Machine-learning estimates, not calculations

estimated r2SCAN+rVV10 predicts that cubic MgAu(100) covered by C49 ZrSi2(021) has an ideal work of separation (W_sep) of 2.11 J/m^2. estimated r2SCAN+rVV10 gives I4/mmm Ba2PbO4(110) on Fd-3m C(110) an ideal work of separation (W_sep) of 1.79 J/m^2. estimated r2SCAN+rVV10 predicts that R-3m AgScO2(0001) on P42/mnm MgF2(110) has an ideal work of separation (W_sep) of 0.36 J/m^2. estimated r2SCAN+rVV10 predicts that tetragonal ZnF2(100) covered by face-centered cubic Au(100) (remark: this method failed a lab check: work of separation) has an ideal work of separation (W_sep) of 0.44 J/m^2. estimated r2SCAN+rVV10 gives cubic perovskite KMgH3(100) covered by orthorhombic YCuS2(100) an ideal work of separation (W_sep) of 0.29 J/m^2. estimated r2SCAN+rVV10 predicts that cubic Ba3SnO(100) covered by cubic LaMg(100) has an ideal work of separation (W_sep) of 1.49 J/m^2. estimated r2SCAN+rVV10 gives P4/mmm CuAu(101) on R-3m RbHoS2(10-14) (remark: this method failed a lab check: work of separation) an ideal work of separation (W_sep) of 0.99 J/m^2. estimated r2SCAN+rVV10 predicts that P42/n Ag4SiO4(110) on R-3m SrCN2(11-20) has an ideal work of separation (W_sep) of 1.16 J/m^2. estimated r2SCAN+rVV10 predicts that cubic MgTe2(100) covered by hexagonal CdS(11-20) has an ideal work of separation (W_sep) of 0.91 J/m^2. estimated r2SCAN+rVV10 predicts that bcc Cr(100) covered by α-Co2Si(001) has an ideal work of separation (W_sep) of 3.88 J/m^2. estimated r2SCAN+rVV10 gives Im-3m Fe(100) on I41/a BaWO4(001) (remark: this method failed a lab check: work of separation) an ideal work of separation (W_sep) of 0.98 J/m^2. estimated r2SCAN+rVV10 gives P63/mmc Re(0001) on Pnma NiSi(011) an ideal work of separation (W_sep) of 4.03 J/m^2.